Q: What does ML-r2SCAN give for Pt5Ga2Al (space group Pbam, No. 55)?
A: The shear modulus is 54 GPa.

Task: estimate the ML-r2SCAN result for Tm3HfScOsAu4 (space group P-4, No. 81).
Answer: shear modulus 38 GPa

Q: What does ML-r2SCAN give for Ni4RhP (space group P4/mmm, No. 123)?
A: The shear modulus is 82 GPa.

Task: estimate the ML-r2SCAN result for Y3SeSN6 (space group Im-3m, No. 229).
Answer: shear modulus 71 GPa

Q: What does ML-r²SCAN+rVV10 give for CaAl2Se4 (space group Cccm)?
A: The shear modulus is 23 GPa.

Q: What does ML-r²SCAN+rVV10 give for barium aluminum niobate (space group Fm-3m, No. 225)?
A: The shear modulus is 110 GPa.

Q: What does ML-r²SCAN+U give for Mn3Cr5O16 (space group Cm, No. 8)?
A: The shear modulus is 83 GPa.

Task: estimate the ML-r²SCAN+rVV10 result for Mg23Zn8FeTe32 (space group P-42m).
Answer: shear modulus 16 GPa

Task: estimate the ML-r2SCAN result for SrZnInRh2 (space group P4/mmm, No. 123).
Answer: shear modulus 31 GPa

Q: What does ML-r2SCAN give for Ca3Pt7Zn2 (space group R-3m)?
A: The shear modulus is 59 GPa.

Q: What does ML-r²SCAN+U give for CuMgP2O7 (space group P-1)?
A: The shear modulus is 57 GPa.

Q: What does ML-r2SCAN give for Th2Al4Pd12Pt9 (space group Cmmm)?
A: The shear modulus is 63 GPa.

Q: What does ML-r²SCAN+rVV10 give for Mg8CdZn3Te12 (space group P1)?
A: The shear modulus is 15 GPa.

Q: What does ML-r2SCAN give for AcAsV (space group Pnma, No. 62)?
A: The shear modulus is 41 GPa.

Q: What does ML-r2SCAN give for RbLiGaSbTeO8 (space group P-4, No. 81)?
A: The shear modulus is 40 GPa.

Q: What does ML-r2SCAN give for ZrCuGa4 (space group P4_2/n, No. 86)?
A: The shear modulus is 53 GPa.

Q: What does ML-r2SCAN give for Pd7Sb3 (space group C2/m)?
A: The shear modulus is 28 GPa.

Task: estimate the ML-r²SCAN+rVV10 result for Zn(NO3)2 (space group Pa-3).
Answer: shear modulus 15 GPa

Task: estimate the ML-r²SCAN+rVV10 result for C5H8Br6O (space group P-1).
Answer: shear modulus 4.7 GPa

Task: estimate the ML-r2SCAN result for Ca2ScMn6Si6 (space group I4/mmm, No. 139).
Answer: shear modulus 61 GPa

Q: What does ML-r²SCAN+rVV10 give for BaCdHfTe4 (space group Ama2, No. 40)?
A: The shear modulus is 11 GPa.

Task: estimate the ML-r2SCAN result for TiRu2IrB (space group P4/mmm).
Answer: shear modulus 173 GPa

Q: What does ML-r2SCAN give for Co7Zn5 (space group P-1, No. 2)?
A: The shear modulus is 62 GPa.

Task: estimate the ML-r2SCAN result for chromium sulfide chloride (space group C2/m, No. 12).
Answer: shear modulus 19 GPa